Surrogate-model predictions

P-3m1 Sb2Te(0001) on P-3m1 CaCd2P2(0001) was studied in ML-r2SCAN+rVV10 (remark: this method failed a lab check: work of separation), where its work of separation equals 0.63 J/m².

Within ML-r2SCAN+rVV10, a Pm-3m Pd3Sn(111)/P63/mmc Pm(0001) stack is found to have a work of separation of 3.15 J/m².